* Lu2CrPt3Ge4 in No. 115: ML-r²SCAN ħω_p 3.38 eV
* Ag11V4O16 in No. 1: ML-r2SCAN+U ħω_p 0.57 eV